Properties predicted by machine learning for possibly hypothetical materials (not calculations).

[ML-r²SCAN+U] Ba4SrGdO4 [I-4m2]: mean phonon frequency = 160 cm-1
[ML-r2SCAN] Au2BeSiSe4 [I-42m]: mean phonon frequency = 184 cm-1
[ML-r2SCAN] Al4Si2SeS [P1]: mean phonon frequency = 265 cm-1
[ML-r2SCAN] Sc2ZrO5 [P31m]: mean phonon frequency = 365 cm-1
[ML-r2SCAN] Ho3ZrHg4 [I4mm]: mean phonon frequency = 82 cm-1
[ML-r2SCAN] Ho2HgO4 [C2/m]: mean phonon frequency = 289 cm-1
[ML-r2SCAN] Ag3Pt3P2S8 [P1]: mean phonon frequency = 223 cm-1
[ML-r²SCAN+rVV10] Ba4Te3Se [Cmmm]: mean phonon frequency = 83 cm-1
[ML-r²SCAN+rVV10] Ba3DySeS5 [Amm2]: mean phonon frequency = 150 cm-1
[ML-r2SCAN] BaSnBi4O8 [C2/m]: mean phonon frequency = 239 cm-1
[ML-r2SCAN] Sn2SiSe3 [Cmc21]: mean phonon frequency = 145 cm-1
[ML-r2SCAN] Li2InN [P63/mmc]: mean phonon frequency = 312 cm-1
[ML-r2SCAN] NpBiH2PbS [P-1]: mean phonon frequency = 384 cm-1
[ML-r2SCAN] Y3IrO6 [R-3]: mean phonon frequency = 326 cm-1
[ML-r2SCAN] Sr2LaSbO6 [R-3]: mean phonon frequency = 290 cm-1
[ML-r²SCAN+rVV10] Li2Te2MoH6Pt [C2/c]: mean phonon frequency = 657 cm-1
[ML-r2SCAN] LiZnCuSiS4 [P21]: mean phonon frequency = 258 cm-1
[ML-r2SCAN] Tl4Sn3Ge2Te4S4 [Pc]: mean phonon frequency = 108 cm-1
[ML-r²SCAN+U] Na2CoTeO6 [Cc]: mean phonon frequency = 375 cm-1
[ML-r2SCAN] Sr(SSiN)2 [C2/c]: mean phonon frequency = 393 cm-1
[ML-r2SCAN] Hf2TaMn9Ag9S24 [Cm]: mean phonon frequency = 181 cm-1
[ML-r²SCAN+rVV10] Si6H4AlN6O2 [P21/m]: mean phonon frequency = 752 cm-1
[ML-r2SCAN] TlEuSiS4 [P21]: mean phonon frequency = 200 cm-1
[ML-r2SCAN] CaSiN3 [C2/m]: mean phonon frequency = 500 cm-1
[ML-r2SCAN] BeSi3Ag2Se3S2 [Fmm2]: mean phonon frequency = 229 cm-1
[ML-r²SCAN+U] K3TaO4 [Fmm2]: mean phonon frequency = 270 cm-1
[ML-r2SCAN] CoGe4 [Pnnm]: mean phonon frequency = 168 cm-1
[ML-r2SCAN] perovskite neodymium scandate: mean phonon frequency = 326 cm-1
[ML-r2SCAN] LaScOS2 [Pca21]: mean phonon frequency = 234 cm-1
[ML-r2SCAN] Cs6K3La4Nb9B2O36 [P-1]: mean phonon frequency = 347 cm-1
[ML-r2SCAN] K2Ti(IO3)6 [R-3]: mean phonon frequency = 331 cm-1
[ML-r²SCAN+rVV10] C18H16TeN5O4 [P-1]: mean phonon frequency = 1074 cm-1